# Learned estimates of DFT results for known or invented materials

With ML-r²SCAN, we obtain for V_Ga⁰ in GaAl7O12 (space group R-3, No. 148) (under gallium-rich conditions) a formation energy of 10.01 eV.